# ML estimates for real and hypothetical materials

Task: estimate the ML-r²SCAN+rVV10 with HSE06 band edges result for Pbam Ru5Si3(010) on Cm AlGa3N4(010) [wurtzite (11-20)] (remark: this method failed a lab check).
Answer: n-type Schottky barrier 1.48 eV

Task: estimate the ML-r²SCAN+rVV10 with HSE06 band edges result for V2O5 (001) with a Ta2C (01-11) overlayer (remark: this method failed a lab check).
Answer: n-type Schottky barrier 0.31 eV

Task: estimate the ML-r²SCAN+rVV10 with HSE06 band edges result for R-3m LiPb(11-20) on C2/m Al2O3(100) (remark: this method failed a lab check).
Answer: n-type Schottky barrier 1.69 eV

Q: What does ML-r²SCAN+rVV10 with HSE06 band edges give for NaCl (100) with an YIr2 (111) overlayer, coincidence cell 2 (remark: this method failed a lab check)?
A: The n-type Schottky barrier is 1.56 eV.

Q: What does ML-r²SCAN+rVV10 with HSE06 band edges give for P63/mmc Co(0001) on P4/nmm AgLaOS(102) (remark: this method failed a lab check)?
A: The n-type Schottky barrier is 0.78 eV.

Q: What does ML-r²SCAN+rVV10 with HSE06 band edges give for Cd2GeAs4 (001) with a Cu (110) overlayer (remark: this method failed a lab check)?
A: The n-type Schottky barrier is 0.61 eV.

Q: What does ML-r²SCAN+rVV10 with HSE06 band edges give for Fm-3m Rh(111) on P21/c La2SiO5(100) (remark: this method failed a lab check)?
A: The n-type Schottky barrier is 3.07 eV.

Q: What does ML-r²SCAN+rVV10 with HSE06 band edges give for monoclinic HfO2 (11-1) with a ScAl3 (100) overlayer (remark: this method failed a lab check)?
A: The n-type Schottky barrier is 1.30 eV.

Task: estimate the ML-r²SCAN+rVV10 with HSE06 band edges result for ScAlO3 (110) with a LiZn (111) overlayer, coincidence cell 2 (remark: this method failed a lab check).
Answer: n-type Schottky barrier 2.23 eV

Q: What does ML-r²SCAN+rVV10 with HSE06 band edges give for Pm-3m FeNi3(111) on Pnma SrCO3(100) (remark: this method failed a lab check)?
A: The n-type Schottky barrier is 2.80 eV.

Task: estimate the ML-r²SCAN+rVV10 with HSE06 band edges result for P-6m2 WC(10-10) on Cmcm Sr2Ta2O7(010) (remark: this method failed a lab check).
Answer: n-type Schottky barrier 1.60 eV

Q: What does ML-r²SCAN+rVV10 with HSE06 band edges give for CaMoO4 (001) with an Au (111) overlayer (remark: this method failed a lab check)?
A: The n-type Schottky barrier is 1.09 eV.